Surrogate-model predictions for materials that may not exist (not simulated directly).

Calculations on Ba2 Cd1 In2 O6 (Cm) (evaluated at temperature T = 300 K) with ML-DFT (r2SCAN) yield a κph of 2.38 W/m·K.

With ML-DFT (r2SCAN), we obtain for O14 Te5 Y2 Zn1 (C2/c) (evaluated at temperature T = 300 K) a κph of 1.37 W/m·K.

With ML-r2SCAN+U, we obtain for As1 Cu2 Fe1 O6 (P1) (evaluated at temperature T = 300 K) a κph of 6.1 W/m·K.

Calculations on divanadium pentoxide (C2/m) (evaluated at temperature T = 300 K) with ML-DFT (r2SCAN) yield a κph of 7.0 W/m·K.